Surrogate-model predictions

Crystal & Method & Remark & Work of separation [J/m²] \\
\hline
Pm-3m PdCu3(100) on P63/m Nb3Te4(10-10) & ML-predicted r2SCAN+rVV10 & - & 1.79 \\
cubic CsPbF$_{3}$ (100) with a hexagonal LaZn$_{5}$ (11-21) overlayer & ML-predicted r2SCAN+rVV10 & this method failed a lab check: work of separation & 0.89 \\
TaB (111)/Be (0001) interface & ML-predicted r2SCAN+rVV10 & this method has passed no lab check, and failed one on pairs that react & 3.66 \\
cubic LaN (100) with a rhombohedral MgTiO$_{3}$ (01-12) overlayer & ML-predicted r2SCAN+rVV10 & - & 2.7 \\
P42/mnm TiO2(100) on R-3m BaGeF6(01-12) & ML-predicted r2SCAN+rVV10 & - & 0.61 \\
cubic LuS (100) with a hexagonal YGa$_{2}$ (10-11) overlayer & ML-predicted r2SCAN+rVV10 & - & 1.35 \\
I4/mcm Mo2B(211) on Pm-3m SrTl(100) & ML-predicted r2SCAN+rVV10 & - & 2.33 \\
tetragonal Pd$_{4}$S (100) with a CrSi2-type TaGe$_{2}$ (0001) overlayer & ML-predicted r2SCAN+rVV10 & - & 3.71 \\
hexagonal Be (0001) with an orthorhombic NiSi (111) overlayer & ML-predicted r2SCAN+rVV10 & - & 3.16 \\
cubic NiAl (110) with an orthorhombic Fe$_{3}$C (110) overlayer & ML-predicted r2SCAN+rVV10 & - & 3.24 \\
monoclinic MgGeO$_{3}$ (110) with a B2 HoHg (110) overlayer & ML-predicted r2SCAN+rVV10 & this method failed a lab check: work of separation & 1.75 \\
M'-type GdTaO$_{4}$ (001) with an olivine-type BeAl$_{2}$O$_{4}$ (101) overlayer & ML-predicted r2SCAN+rVV10 & - & 2.38 \\
Pnnm InS(010) on Pnma GaO2H(100) & ML-predicted r2SCAN+rVV10 & - & 0.73 \\
tetragonal Ti$_{2}$N (110) with a CsCl-type PrMg (110) overlayer & ML-predicted r2SCAN+rVV10 & - & 2.29 \\
Ga(010) on Y-ended YB2(11−21) (aluminium diboride structure) & ML-predicted r2SCAN+rVV10 & this method has passed no lab check, and failed one on pairs that react & 2.22 \\
cubic GaAs(110) covered by orthorhombic LaCrO3(001) & ML-predicted r2SCAN+rVV10 & - & 1.59 \\
I4/mmm La2BiO2(103) on P-62m SrAs(10-10) & ML-predicted r2SCAN+rVV10 & this method failed a lab check: work of separation & 1.03 \\
face-centered cubic Au (111) with a cubic LiZn (100) overlayer & ML-predicted r2SCAN+rVV10 & - & 2.36 \\
cubic Rb$_{2}$SnCl$_{6}$ (100) with a tetragonal Nb$_{5}$Si$_{3}$ (100) overlayer & ML-predicted r2SCAN+rVV10 & this method failed a lab check: work of separation & 0.52 \\
P63/m Nb3S4(10-10) on P63/mmc Co(10-11) & ML-predicted r2SCAN+rVV10 & - & 1.86 \\
rhombohedral BaGeF$_{6}$ (11-20) with a body-centered cubic Ta (110) overlayer & ML-predicted r2SCAN+rVV10 & this method failed a lab check: work of separation & 0.77 \\
face-centered cubic Pt (100) with an orthorhombic RuB$_{2}$ (001) overlayer & ML-predicted r2SCAN+rVV10 & - & 4.73 \\
bct In (101) with an orthorhombic Y$_{3}$Ge$_{5}$ (001) overlayer & ML-predicted r2SCAN+rVV10 & - & 1.17 \\
cubic ZnSe (111)B with an AlB2-type ThNi$_{2}$ (0001) overlayer & ML-predicted r2SCAN+rVV10 & this method failed a lab check: work of separation & 2.07 \\